Neural-network predictions for materials that may not exist.

CuMnFeSe4 (P4122), (110) surface | ML-r²SCAN | work function 5.53 eV